ML-r2SCAN meta-GGA gives cubic pyrochlore cadmium pyroniobate a vibrational free energy (200 K) of 41.2 meV/atom. ML-r2SCAN+rVV10 predicts that ordered Ba0.625Ca0.375Se (R-3m, No. 166) has a vibrational free energy (200 K) of -12.0 meV/atom. ML-r2SCAN+U gives CoTlTeO6 (Pm, No. 6) a vibrational free energy (200 K) of 61.9 meV/atom. ML-r2SCAN+rVV10 gives MoMnNi2P4 (Immm, No. 71) a vibrational free energy (200 K) of 35.9 meV/atom. ML-r2SCAN+rVV10 predicts that ordered Mg0.25Cd0.75O (P-43m, No. 215) has a vibrational free energy (200 K) of 37.1 meV/atom. ML-r2SCAN meta-GGA predicts that TlSnHF6 (P-6m2, No. 187) has a vibrational free energy (200 K) of 44.4 meV/atom. ML-r2SCAN+rVV10 predicts that HgCdSbBr (Pmma) has a vibrational free energy (200 K) of -34.5 meV/atom. ML-r2SCAN meta-GGA predicts that Sr2Y2O7 (Imma, No. 74) has a vibrational free energy (200 K) of 40.6 meV/atom. ML-r2SCAN meta-GGA predicts that CaCoS2 (P21/m, No. 11) has a vibrational free energy (200 K) of 18.0 meV/atom. ML-r2SCAN meta-GGA predicts that Rb9Tb3Zn2Ag2F24 (C2/m, No. 12) has a vibrational free energy (200 K) of 7.5 meV/atom. ML-r2SCAN+rVV10 gives (H3O)CaBr3 (Pnma, No. 62) a vibrational free energy (200 K) of 105.0 meV/atom. ML-r2SCAN meta-GGA predicts that NaAuCdSiS4 (I-4, No. 82) has a vibrational free energy (200 K) of 11.7 meV/atom. ML-r2SCAN meta-GGA predicts that MnGa2SeS3 (P1) has a vibrational free energy (200 K) of 17.1 meV/atom. ML-r2SCAN meta-GGA predicts that NdH17C16N2O13 (P-1, No. 2) has a vibrational free energy (200 K) of 184.0 meV/atom. ML-r2SCAN meta-GGA gives Cd2BiSbO6 (R3, No. 146) a vibrational free energy (200 K) of 37.5 meV/atom. ML-r2SCAN+rVV10 gives Fr2Si3PtS9 (P-1, No. 2) a vibrational free energy (200 K) of 21.3 meV/atom. ML-r2SCAN meta-GGA predicts that BaPtRhO6 (P312, No. 149) has a vibrational free energy (200 K) of 50.5 meV/atom. ML-r2SCAN+rVV10 gives Mg2SrSnTe4 (P1, No. 1) a vibrational free energy (200 K) of -16.0 meV/atom. ML-r2SCAN+U predicts that BeAl2ZnCr2O8 (C2/c) has a vibrational free energy (200 K) of 82.3 meV/atom. ML-r2SCAN meta-GGA gives Dy2As4O9 (P-1) a vibrational free energy (200 K) of 48.2 meV/atom. ML-r2SCAN+U gives Ge3IrPb2O14 (P21/m) a vibrational free energy (200 K) of 58.9 meV/atom. ML-r2SCAN+rVV10 gives BaSrCa2P2O (P2, No. 3) a vibrational free energy (200 K) of 12.9 meV/atom. ML-r2SCAN meta-GGA predicts that La2GeO4Se (Pbcm) has a vibrational free energy (200 K) of 37.7 meV/atom. ML-r2SCAN meta-GGA gives Ag2SnSb2PbO10 (P21/c) a vibrational free energy (200 K) of 46.2 meV/atom.